Machine-learning estimates, not calculations

At the ML-predicted r2SCAN+rVV10 level, the Nb3Al2C (110)/ZrTe3 (001) interface shows a work of separation of 1.6 J/m².
According to ML-predicted r2SCAN+rVV10, P63/mmc Co(0001) on Pnma PbBi2S4(001) (remark: this method failed a lab check: work of separation) has a work of separation of 1.9 J/m².
According to ML-predicted r2SCAN+rVV10, P-6m2 WC(10-10) on Fm-3m Co(111) has a work of separation of 5 J/m².
According to ML-predicted r2SCAN+rVV10, the NbPd3 (001)/CuAu3 (110) interface has a work of separation of 3.7 J/m².
According to ML-predicted r2SCAN+rVV10, the Ag (100)/Y5Si3 (10-10) interface has a work of separation of 2.2 J/m².
According to ML-predicted r2SCAN+rVV10, the Ir (110)/PbS (111) interface (remark: this method failed a lab check: work of separation) has a work of separation of 1.6 J/m².
According to ML-predicted r2SCAN+rVV10, F-43m CdS(110) on Pnma CaSnO3(010) has a work of separation of 0.7 J/m².
According to ML-predicted r2SCAN+rVV10, R-3m PdCoO2(01-12) on P-3m1 Ta2C(0001) has a work of separation of 4.2 J/m².
At the ML-predicted r2SCAN+rVV10 level, the Hf5Si3 (0001)/NiTe2 (0001) interface shows a work of separation of 2.5 J/m².
At the ML-predicted r2SCAN+rVV10 level, the TiSe2 (0001)/GeSb2Te4 (0001) interface (remark: this method failed a lab check: work of separation) shows a work of separation of 0.3 J/m².
According to ML-predicted r2SCAN+rVV10, the cubic LaAlO3 (110)/GaO2H (100) interface has a work of separation of 1.3 J/m².
At the ML-predicted r2SCAN+rVV10 level, the Zr (0001)/PdAs2 (110) interface shows a work of separation of 3.4 J/m².
According to ML-predicted r2SCAN+rVV10, the MoP2 (010)/ZnTe (110) interface (remark: this method failed a lab check: work of separation) has a work of separation of 0.5 J/m².
At the ML-predicted r2SCAN+rVV10 level, the Au (111)/ZnTe (111)B interface (remark: this method failed a lab check: work of separation) shows a work of separation of 0.9 J/m².
At the ML-predicted r2SCAN+rVV10 level, the CuAu3 (111)/Ta2Si (112) interface shows a work of separation of 3.8 J/m².
According to ML-predicted r2SCAN+rVV10, the TiW (111) [bcc (111)]/CaHCl (001) interface (remark: this method failed a lab check: work of separation) has a work of separation of 0.6 J/m².